{"formula": "V4NiGe3", "sg": "P63/mmc", "xc": "ML-DFT-r2SCAN", "interband contribution to ε2 at 0.75 eV": 48.2}
{"formula": "Ca₂Mo₃O₈", "sg": "P1̄", "xc": "ML-r2SCAN+U", "κL,min [W m-1 K-1]": 1.25}